Estimates from a network trained on simulations for possibly hypothetical materials

rutile-type ZnF2(110) covered by Al3Sc(111) by ML-r2SCAN+rVV10 with HSE06 band edges -> n-type barrier height 1.02 eV
Ti(0001) on ZrO2(001) (tetragonal zirconia structure) by ML-r2SCAN+rVV10 with HSE06 band edges -> n-type barrier height 0.93 eV